{"formula": "Bi₈La₇Sb₁₅", "sg": "Cc, #9", "xc": "ML-r²SCAN+rVV10", "formation energy [eV per atom]": -0.7}
{"formula": "zinc gallium aluminum oxide glass (Ga/(Zn+Ga+Al) = 0.28, Al/(Zn+Ga+Al) = 0.09)", "xc": "ML-r2SCAN meta-GGA", "remark": "a learned potential made the glass", "static dielectric constant": 12}
{"formula": "amorphous H68P17Zn9Y6 oxide", "xc": "ML-r²SCAN+rVV10", "remark": "a learned potential made the glass", "density [g/cm³]": 3.4}
{"formula": "Cmcm CrB(010) on Fd-3m C(111), fit 2", "xc": "ML-r²SCAN+rVV10 with HSE06 band edges", "remark": "this method failed a lab check", "electron barrier [eV]": 4.3}
{"formula": "Zr4Ge3Se4S6", "sg": "C2/m", "xc": "ML-r²SCAN+rVV10", "bulk modulus [GPa]": 36}
{"formula": "NiAl(110)/lithium metasilicate-structured Li₂SiO₃(100)", "xc": "ML-r²SCAN+rVV10 with HSE06 band edges", "electron barrier [eV]": 3.2}
{"formula": "SnPTe₃", "sg": "R3̄, #148", "case": "zinc replacing phosphorus (Zn_P)", "xc": "ML-HSE06 hybrid DFT", "remark": "further charges may be stable", "transition level above valence band (0/-1) [eV]": 0.0}
{"formula": "In₅Pt₃Ba₂ (101) surface", "sg": "Ibam, #72", "xc": "ML-r2SCAN meta-GGA", "work function [eV]": 3.4}
{"formula": "S-Se-Ge glass (29 at.% Se and 28 at.% Ge, balance S)", "xc": "ML-r2SCAN meta-GGA", "remark": "a learned potential made the glass", "static dielectric constant": 6.3}
{"formula": "silicon lanthanum titanium oxide glass (La/(Si+La+Ti) = 0.38, Ti/(Si+La+Ti) = 0.14)", "xc": "ML-r²SCAN+rVV10", "remark": "a learned potential made the glass", "density [g/cm³]": 4.3}
{"formula": "GaHf4C3", "sg": "P63/mmc", "case": "(0001) surface", "xc": "ML-r2SCAN meta-GGA", "surface energy [J/m²]": 2.1}
{"formula": "Na₂Ge₂TaNbO₁₀", "sg": "Pna2₁, #33", "xc": "ML-r2SCAN meta-GGA", "bulk modulus [GPa]": 84}